| Crystal | Space group | System | Method | Remark | Result |
|---|---|---|---|---|---|
| orthorhombic zinc orthoborate (Zn3(BO3)2) | Cccm, No. 66 | - | ML-r²SCAN+rVV10 | - | bulk modulus 128 GPa |
| BaScRhIr | Pmm2 | - | ML-r²SCAN+rVV10 | - | shear modulus 25.4 GPa |
| TiNbMoRh | P4mm | (110) surface | ML-RPBE | - | adsorption energy of CO by RPBE -2.07 eV |
| Cs2Sr3Ac2As6O22 | P-1 | - | ML-HSE06 | - | estimated band gap 5.69 eV |
| BaPdZn | Immm | (110) surface | ML-r2SCAN | - | work function 2.53 eV |
| orthorhombic C4La4O22Ti5(001) | F222, No. 22 | from the bulk band edges | ML-r²SCAN+U | - | ionization potential 5.35 eV |
| BL GeAs2 | - | - | ML-r²SCAN+rVV10 | this method failed a lab check | work of separation 0.319 J/m² |
| CuNiO2 | P4/m | - | ML-r²SCAN+U | without LO-TO splitting | highest zone-center phonon frequency 590 cm⁻¹ |
| orthorhombic Ga2O2S2Sr | Pca21, No. 29 | - | ML-r²SCAN and r²SCAN+rVV10 | - | static dielectric constant 9.5 |
| tetragonal As2Cs2O8Th | I41/amd, No. 141 | As diffusion via vacancies, ion charge: 2, path: the easiest | ML-r²SCAN on a learned potential's paths | - | migration barrier 1.64 eV |
| amorphous SiMgOxNy (Si:Mg = 50:50, O:N = 73:27) | - | - | ML-HSE06 | a learned potential made the glass | estimated gap with tail states 4.20 eV |
| hexagonal C2InSSc3Se | P-6m2, No. 187 | - | ML-r²SCAN+rVV10 | - | plasma frequency 2.02 eV |
| trigonal O15Sr5Ta4 | P-3c1, No. 165 | Sr diffusion via vacancies, ion charge: 2, path: the easiest | ML-r²SCAN on a learned potential's paths | - | migration barrier 0.69 eV |
| monoclinic Ba2LaNiO6 | P21/c, No. 14 | - | ML-r2SCAN | - | bulk modulus 114 GPa |
| Mo2C/diamond(111) interface | - | - | ML-r2SCAN | - | interface energy 3.84 J/m² |
| orthorhombic I3InTl2 | Immm, No. 71 | - | ML-HSE06 | - | estimated band gap 2.06 eV |
| tetragonal Cd2SSe | I-42d, No. 122 | - | ML-r²SCAN+rVV10 | - | mean electron effective mass 0.128 electron masses |
| monoclinic F8K2Mn3 | C2/m, No. 12 | - | ML-r2SCAN | - | bulk modulus 43.0 GPa |
| triclinic Ge5Mg8O16 | P1, No. 1 | - | ML-HSE06 | - | electronic permittivity 3.30 |
| NbSe2 contact to single-layer MoTe2 | - | - | ML-r²SCAN+rVV10 | - | unrelaxed work of separation 0.35 J/m² |
| MgO2H2(0001) (P-3m1) on a Ti2AlC(0001) (P63/mmc) substrate | - | - | ML-r²SCAN+rVV10 | this method failed a lab check | work of separation 1.36 J/m² |
| Cd16O3S13 | P-4m2 | - | ML-r²SCAN+rVV10 | - | estimated band gap 0.86 eV |
| rhombohedral F12GeInMn2Sc | R-3m, No. 166 | - | ML-r²SCAN+U | - | mean electron effective mass 1.47 electron masses |
| amorphous HfO2–CaGa interface | - | - | ML-r2SCAN | a learned potential made the glass | unrelaxed work of separation 2.65 J/m² |
| Rh(111) contact to single-layer ZrSe2 | - | - | ML-r²SCAN+rVV10 | - | unrelaxed work of separation 1.57 J/m² |
| Sr0.5Pb0.5Zr0.5Hf0.5O3/PbZrO3 heterostructure on CaZrO3(001) | - | - | an ML model of a dielectric-dependent hybrid + spin-orbit coupling | this method failed a lab check | hole barrier from the first layer into the second 0.00 eV |
| Sr2NBr(10-14) (R-3m) on a BeTe(110) (F-43m) substrate | - | - | ML-r²SCAN+rVV10 | this method failed a lab check | work of separation 0.50 J/m² |
| monoclinic C5HfSc5 | C2/m, No. 12 | C hopping between interstitial positions, path: the easiest | ML-r²SCAN on a learned potential's paths | - | migration barrier 1.28 eV |
| Zn2Cu2SiAsP9 | I212121 | at 300 K | ML-r2SCAN | - | isotopically pure lattice thermal conductivity 7.0 W/(m K) |
| amorphous Ti0.36Sn0.27In0.21W0.16O2.055 | - | - | ML-r²SCAN+rVV10 | a learned potential made the glass | density 5.84 g/cm³ |
| tetragonal Ru4SnTa2Zn(102) | I41/amd, No. 141 | - | ML-r2SCAN | - | work function 4.28 eV |
| largely disordered Tl on amorphous HfO2 with 2 O/nm² between them | - | - | ML-r2SCAN | a learned potential made the glass; this method failed a lab check | effective work function 4.65 eV |